Estimates, from a fitted model

Columns: ML-estimated fundamental band gap [eV]; ML-estimated highest Γ-point phonon frequency [cm^-1]; ML-estimated room-temperature thermal conductivity [W/(m K)]; ML-estimated shear modulus [GPa]
Ca3SnS4 [P4/mmm, No. 123] | 2.04 253 2.20 35.7
Si4P3.8Ge0.2Ru | 1.80 520 9.3 82
K2In2Sb2Se9 | 1.69 255 0.67 10.3
Ga0.9Sb0.85Te0.1Hg0.15 | 0.60 241 2.66 28.3
Ca2Sn(AsS3)2 | 1.90 386 0.91 18.3
Ca2VOsO6 | 0.36 752 3.13 74
MnZn4Te5 | 2.26 210 3.94 20.2
Ga8Te13.11S1.89 | 1.15 329 1.05 18.1
CrGaSe4Tl2 | 1.15 307 0.53 13.9
Se0.99S0.01Ge | 1.18 239 1.79 19.6
K2N3I0.9Br0.1 | 4.50 1576 1.12 9.2
AgBi3As2Se2 | 0.28 191 0.66 16.5
BaPbSe3 | 1.10 212 0.54 15.8
NbTl3S4 | 2.19 414 0.447 8.0
SrAs2 | 0.90 232 1.23 24.1
Eu2MnGe2Se6O | 2.00 478 1.05 18.7
CaEr1.4Dy0.6S4 | 2.75 337 1.59 33.7
AlSeF7 | 6.16 770 1.77 14.5
B2Se3 | 2.29 903 8.7 12.1
In0.5Al0.5S | 2.04 480 1.80 20.4
HoH2NO5 | 4.65 3059 1.48 24.1
WS3 | 1.58 524 8.4 20.2
TaAgTe2O7 | 3.41 900 1.22 40.2
Cd0.5Zn0.64O0.36Se0.5 | 1.58 482 1.79 27.0
Er(GaS2)3 | 2.82 404 1.29 25.9
Nd2VMgO6 | 1.18 695 2.75 74
FeTe0.15S1.77 | 0.87 444 5.5 100
Cs3Bi1.8Sb0.2Br9 | 2.56 198 0.232 7.1
CsZnTlSe3 | 1.72 249 0.442 10.3
Tm2Se1.35Te1.65 | 1.30 183 1.63 25.7
As2Te2O9 | 3.93 896 3.07 31.4
EuV2Bi0.5Ga0.5O8 | 2.69 947 2.30 42.0